Surrogate-model predictions

formula & method & remark & ideal work of separation [J/m²] \\
\hline
PtGe (001)/SrTiN₂ (001) junction & ML-predicted r²SCAN+rVV10 & this method failed a lab check: work of separation & 1.42 \\
MoP (10-11)/LaRu₂ (111) junction & ML-predicted r²SCAN+rVV10 & - & 2.79 \\
P4/nmm LaCuOS(102) on Pbam Bi2Al4O9(010) & ML-predicted r²SCAN+rVV10 & - & 0.42 \\
Pnnm CrB4(100) on Pm-3m Ba3SnO(100) & ML-predicted r²SCAN+rVV10 & - & 2.89 \\
TiAl₃ (001)/Th (100) junction & ML-predicted r²SCAN+rVV10 & - & 2.58 \\
P63/mmc Zr(10-10) on P6/mmm ScB2(11-20) & ML-predicted r²SCAN+rVV10 & - & 4.2 \\
MoB (001)/Ba₃Nb₂O₈ (01-12) junction & ML-predicted r²SCAN+rVV10 & this method failed a lab check: work of separation & 0.89 \\
ilmenite-type CaSnO₃ (0001)/SrCu₂O₂ (100) junction & ML-predicted r²SCAN+rVV10 & - & 1.27 \\
rutile-type RuO₂ (110) with a Pb (111) overlayer & ML-predicted r²SCAN+rVV10 & this method has passed no lab check, and failed one on pairs that react & 1.37 \\
IrO₂ (101)/MgTe (10-10) junction & ML-predicted r²SCAN+rVV10 & this method failed a lab check: work of separation & 1.48 \\
Ima2 Ba2In2O5(100) on F-43m InP(100) & ML-predicted r²SCAN+rVV10 & - & 3.95 \\
Hf₅Te₄ (110)/CuGaS₂ (110) junction & ML-predicted r²SCAN+rVV10 & this method failed a lab check: work of separation & 0.8 \\
F-43m ScNiBi(110) on P21/m PbTi3O7(100) & ML-predicted r²SCAN+rVV10 & - & 1.19 \\
Cu₃Sn (100)/IrGe (001) junction & ML-predicted r²SCAN+rVV10 & - & 2.48 \\
TaNi₃ (100)/ZrNi₃ (0001) junction & ML-predicted r²SCAN+rVV10 & - & 5 \\
SrNb₄O₆ (001)/Ba₃MgNb₂O₉ (10-12) junction & ML-predicted r²SCAN+rVV10 & this method failed a lab check: work of separation & 1.04 \\
Zr₃Te (100)/SrTiO₃ (100) junction & ML-predicted r²SCAN+rVV10 & this method failed a lab check: work of separation & 2.66 \\
ZnSnAs₂ (110)/BaZnF₄ (010) junction & ML-predicted r²SCAN+rVV10 & - & 0.58 \\
TbMg (111)/SiC (111)B (F-43m) junction & ML-predicted r²SCAN+rVV10 & this method failed a lab check: work of separation & 3.72 \\
Nb₃S₄ (10-10)/PdGa (110) junction & ML-predicted r²SCAN+rVV10 & - & 1.68 \\
P63/mmc TaS2(0001) on Cmcm Zr3AlN(010) & ML-predicted r²SCAN+rVV10 & - & 3.24 \\
Pm-3n V3Sb(111) on P63/mmc Tb(0001) & ML-predicted r²SCAN+rVV10 & - & 3.36 \\
NbP (001)/Hf₂Ge (101) junction & ML-predicted r²SCAN+rVV10 & - & 4.05 \\
K₂S (111)/BeO (10-10) junction & ML-predicted r²SCAN+rVV10 & - & 0.48 \\